| crystal | symmetry | case | functional | remark | result |
|---|---|---|---|---|---|
| Ba2MnF6 | I4/mmm | - | ML-DFT-HSE06 | - | predicted band gap 5.3 eV |
| BaHSe3 in bilayer form | - | - | ML-r²SCAN+rVV10 | this method failed a lab check | work of separation 0.32 J/m² |
| BiRhS | P213 | H at an interstitial site | ML-DFT-HSE06 | further charges may be stable | transition level above valence band (+1/0) 0.9 eV |
| Ba3Ca2Ga4Cu2HgF28 | P-1 | - | ML-r²SCAN+U | - | energy of formation -3.2 eV per atom |